Approximate values: calculated results with some random noise added.

Method: approximate DFT (r2SCAN); property: upper bound on the migration barrier (in all three dimensions); structure: diffusion of Hf-site Sc via Hf vacancies in HfO2 (Pca2_1, polar orthorhombic, 5- charge state) (remark: The guest and the vacancy have formal charges of one sign, so they may repel, and be kept together only by the definition; The r2SCAN search in 96 sites also met a path whose top is at only about 2.2 eV); value: 3.80 eV.
The approximate DFT (r2SCAN) value of the upper bound on the migration barrier (in all three dimensions) for He hopping between interstitial positions in ZrO2 (P2_1/c, monoclinic, neutral charge state) is 3.28 eV.
For a system consisting of diffusion of O-site N via O vacancies in LiTaO3 (R3c, rhombohedral, 1+ charge state), the approximate DFT (r2SCAN) upper bound on the migration barrier (in all three dimensions) is 2.0 eV.
The approximate DFT (r2SCAN) data give the upper bound on the migration barrier (in all three dimensions) for Ni hopping between interstitial positions in LiTaO3 (R3c, rhombohedral, neutral charge state) as 0.89 eV.
